Every entry in this file is a machine-learned estimate of what the listed functional would return, not a calculated or measured result. Some random noise has been added.

ML-estimated r2SCAN+rVV10 puts the separation energy per unit area (after relaxation, impurity kept on the side that minimizes the energy) for Bi(0001) on tungsten carbide-type TaN(10-10) with 1.17 ML of H trapped beneath the film (remark: this method has passed no lab check, and failed one on pairs that react) at 0.3 J/m².
The predicted relaxed separation work (lower of the values for leaving the impurity on the film or on the substrate) for Mg(0001) on β-YF3-type YF3(010) with N impurities at 5.4e14 cm⁻² where the two meet (remark: not checked against measurements), using ML-estimated r2SCAN, is 0.6 J/m².
The ML-estimated r2SCAN value of the interfacial work of separation for the Au(111)/TiO2-ended cubic perovskite-type SrTiO3(001) stack with 0.75 ML of F between the layers (remark: not checked against measurements) is 1.3 J/m².
At the ML-estimated r2SCAN+rVV10 level, the work of separation (relaxed separated slabs minus the joined interface, per unit area, with the impurity on its preferred side) for AlN(10-10) (wurtzite structure) covered first with 4.9 atoms/nm² of S and then with Al(111) (remark: this method failed its lab check) is 1.70 J/m2.
Here the relaxed work of adhesion for the Nb(110)/anti-rutile-type Ti2N(111) junction incorporating B impurities at 2.3e14 cm⁻² (remark: not checked against measurements) is given by ML-estimated r2SCAN as 3.47 J/m2.
Q: What is the ML-estimated r2SCAN+rVV10 relaxed work of separation (cost per unit area of detaching the film, with the impurity on the more favourable face) for the Cd(0001)/polar orthorhombic hafnia-type ZrO2(100) boundary decorated with 11.7 atoms/nm² of Zr (remark: this method failed a lab check: a work of adhesion's change between two substrates)? A: 2.2 J/m².
In this work, the relaxed film-substrate work of separation for the Tl(0001)/Mo2C(110) (ζ-Fe2N structure) junction incorporating Cl at a dose of 1.1e15 cm^-2 (remark: this method has passed no lab check, and failed one on pairs that react) at the ML-estimated r2SCAN+rVV10 level is 1.1 J/m².
With the ML-estimated r2SCAN+rVV10 functional, the work of separation after relaxation for a layer of Rh(111) on a substrate of PtCoO2(01-12) (delafossite structure) with 0.42 ML of Si sandwiched between them (remark: this method has passed no lab check, and failed one on pairs that react) works out to about 2.7 J/m².
The short answer is that the ML-estimated r2SCAN interfacial work of separation for Pt(111)/O-ended PtCoO2(0001) (delafossite structure) with 0.14 ML of Cl between film and substrate (remark: not checked against measurements) is 0.5 J/m².
The entry for Nb(110) in contact with wurtzite-type GaN(10-10) across an interface containing C at an areal density of 12.9 nm^-2 (remark: not checked against measurements) records the ML-estimated r2SCAN work of separation as 1.5 J/m².
The relaxed interfacial work of separation obtained with ML-estimated r2SCAN+rVV10 for the Cu(111)-on-B-ended aluminium diboride-type MgB2(10-14) interface carrying 1.2e15 Cl atoms per square centimetre (remark: this method has passed no lab check, and failed one on pairs that react) is about 0.2 J/m2.
For Cu(111) on MnP-type NiGe(011) with 2.8 atoms of O per square nanometre between them (remark: not checked against measurements), the ML-estimated r2SCAN separation energy per unit area (after relaxation, impurity kept on the side that minimizes the energy) is 1.8 J/m².
Within ML-estimated r2SCAN+rVV10, the relaxed work of separation (impurity left on the energetically preferred surface) for TiN(001) on LaAlO3(11-20) (rhombohedral perovskite structure) with O at a coverage of 0.39 ML between them (remark: this method failed a lab check: a work of adhesion's change between two substrates) comes to 1.53 J/m2.
The work of separation obtained with ML-estimated r2SCAN+rVV10 for TiN(001)/WC-ended ζ-Fe2N-type W2C(110) with 5.0 N atoms per square nanometre between film and substrate (remark: this method has passed no lab check, and failed one on pairs that react) is 2.0 J/m².
For Pd(001) deposited over S at an areal density of 11.6 nm^-2 on PdCoO2(01-12) (delafossite structure) (remark: not checked against measurements), the relaxed film-substrate work of separation expected from ML-estimated r2SCAN is about 0.72 J/m².
